amorphous Ti0.6Sr0.4O1.6/4H-SiC interface by ML-r²SCAN with hybrid band edges (remark: a learned potential made the glass; this method failed a lab check) → electron barrier -0.09 eV
amorphous Sc0.7Mg0.3O0.82N0.35/4H-SiC interface by ML-r²SCAN with hybrid band edges (remark: a learned potential made the glass; this method failed a lab check) → electron barrier 0.08 eV
amorphous Hf0.5Zn0.5O1.29N0.14/3C-SiC interface by ML-r²SCAN with hybrid band edges (remark: a learned potential made the glass; this method failed a lab check) → electron barrier 1.53 eV
amorphous Ta0.8Zr0.2O2.4/InGaAs2 interface by ML-r²SCAN with hybrid band edges (remark: a learned potential made the glass; this method failed a lab check) → electron barrier 2.09 eV
amorphous Y2O3 on Ge by ML-r²SCAN with hybrid band edges (remark: a learned potential made the glass; this method failed a lab check) → electron barrier 2.40 eV
amorphous La0.9Y0.1O1.5/GaN interface by ML-r²SCAN with hybrid band edges (remark: a learned potential made the glass; this method failed a lab check) → electron barrier 1.67 eV
amorphous Y0.6La0.4O1.5/4H-SiC interface by ML-r²SCAN with hybrid band edges (remark: a learned potential made the glass; this method failed a lab check) → electron barrier -0.03 eV
amorphous Ta0.5Tm0.5O1.71N0.19 on GaN by ML-r²SCAN with hybrid band edges (remark: a learned potential made the glass; this method failed a lab check; 4f levels left out) → electron barrier 1.34 eV